Machine-learned estimates follow: all values approximate what the named method would give, and none is a calculation or measurement. Some random noise has been added.

Estimated HSE06 predicts the pair binding energy (energy of the isolated neutral defects minus that of the neutral pair) for the first-neighbour pair formed by one Na atom in an interstitial position and a single C interstitial in SiGe, ordered as zinc blende (the real alloy is random) to be 1.5 eV.
The trap binding energy (last interstitial only, all species neutral, positive if trapped) for interstitial Au held at a complex of one vacancy and three Si on adjoining lattice sites in Ge, according to estimated HSE06, is 5.3 eV.
Question: For the nearest-neighbour pair of the V_Si defect and Hf occupying one Ge site in SiGe, ordered as zinc blende (the real alloy is random), what is the pair stabilization energy (energy saved by combining two neutral defects into a neutral complex) in estimated HSE06? Answer: about 2.49 eV.
Estimated HSE06 predicts the binding energy for one Ag atom in an interstitial position paired with W on the Ge sublattice at nearest-neighbour distance in germanium (remark: all defects neutral) to be 0.9 eV.
According to estimated HSE06, the binding energy (drop in energy from two distant neutral defects to one neutral pair) for an extra Co atom between lattice sites as a nearest neighbour of an extra Co atom between lattice sites in SiGe, ordered as zinc blende (the real alloy is random) equals 0.9 eV.
In this work, the binding energy (neutral pair relative to its separate neutral parts, positive if bound) for Sn at a site normally held by Ge directly beside the Fe-on-Si substitution in SiGe (F-43m) at the estimated HSE06 level is 0.07 eV.
Question: For an interstitial Fe atom directly beside substitutional Cr in Si, what is the association energy (energy released on pairing, with all species neutral) in estimated HSE06? Answer: 2.1 eV.
If estimated HSE06 is used for Ge containing Cu occupying one Ge site and a single Br atom replacing Ge as nearest neighbours, the resulting binding energy (energy released when two neutral defects form a neutral pair) is 2.3 eV.
Checked the estimated HSE06 binding energy (neutral pair relative to its separate neutral parts, positive if bound) for a complex of vanadium occupying one Si site and Ba substituting for Si at nearest-neighbour separation in SiGe, ordered as zinc blende (the real alloy is random) and got 1.7 eV.
Q: What is the estimated HSE06 pair binding energy (energy of the isolated neutral defects minus that of the neutral pair) for Cu substituting for Ge directly beside the C-on-Ge substitution in SiGe? A: about -0.3 eV.
What does estimated HSE06 give for the binding energy (separated minus paired, all defects neutral) of a defect pair in Si with a substitutional Cd atom next to the Ca_Si substitutional defect? 1.74 eV.
The estimated HSE06 data give the binding energy (energy released when two neutral defects form a neutral pair) for the first-neighbour pair formed by the Co_i defect and a single vanadium atom replacing Si in silicon as about 1.5 eV.
For Fe on the Ge sublattice next to one Be atom in place of a host Ge atom in SiGe (F-43m) (remark: all defects neutral), we find the estimated HSE06 defect-pair binding energy to be 0.1 eV.
In the estimated HSE06 description of one Nb atom in place of a host Ge atom immediately neighbouring Al at a site normally held by Si in SiGe (F-43m), the neutral-state binding energy is 0.78 eV.
